Properties predicted by machine learning:

## GaP0.1875Sb0.8125/Al0.5625Ga0.4375As on Al0.3125Ga0.6875P(001)
ML-HSE06 + SOC results
remark: this method failed a lab check
hole barrier from the first layer into the second: 1.3 eV

## Ge/In0.375Al0.625P heterojunction on a (001) Si0.75Ge0.25 substrate
ML-HSE06 + SOC results
remark: this method failed a lab check
hole barrier from the first layer into the second: 1.4 eV

## In0.6875Ga0.3125As/In0.1875Al0.75Ga0.0625As0.125Sb0.875 heterojunction on a (001) In0.25Al0.75As substrate
ML-HSE06 + SOC results
remark: this method failed a lab check
hole barrier from the first layer into the second: -0.5 eV

## Al0.9375Ga0.0625Sb/In0.125Ga0.875P0.125Sb0.875 heterojunction on a (001) GaSb substrate
ML-HSE06 + SOC results
remark: this method failed a lab check
hole barrier from the first layer into the second: -0.4 eV

## AlAs0.5625Sb0.4375/In0.5Al0.5As0.875Sb0.125 heterojunction on a (001) GaAs substrate
ML-HSE06 + SOC results
remark: this method failed a lab check
hole barrier from the first layer into the second: 0.0 eV

## GaSb/AlAs0.375Sb0.625 on InP(110)
ML-HSE06 + SOC results
remark: this method failed a lab check
hole barrier from the first layer into the second: 0.8 eV

## In0.375Ga0.625As0.3125P0.6875/MgS heterojunction on a (110) InP substrate
ML-HSE06 + SOC results
remark: this method failed a lab check
hole barrier from the first layer into the second: 2.1 eV

## CdO/Mg0.0625Zn0.9375O on In0.0625Ga0.9375N(0001)
ML-HSE06 + SOC results
remark: this method failed a lab check
hole barrier from the first layer into the second: 0.3 eV

## Hg0.6875Zn0.3125Se/In0.25Al0.75As0.875Sb0.125 heterojunction on a (110) GaAs substrate
ML-HSE06 + SOC results
remark: this method failed a lab check
hole barrier from the first layer into the second: -0.1 eV

## In0.5625Ga0.4375As/Hg0.5625Cd0.4375S0.4375Se0.5625 heterojunction on a (001) AlAs substrate
ML-HSE06 + SOC results
remark: this method failed a lab check
hole barrier from the first layer into the second: 0.5 eV

## Zn0.6875Cd0.3125Se/ZnS0.6875Te0.3125 heterojunction on a (001) Zn0.6875Cd0.3125Se substrate
ML-HSE06 + SOC results
remark: this method failed a lab check
hole barrier from the first layer into the second: -0.4 eV

## In0.875Ga0.125As/Al0.5Ga0.5As0.4375Sb0.5625 on InP(001)
ML-HSE06 + SOC results
remark: this method failed a lab check
hole barrier from the first layer into the second: -0.1 eV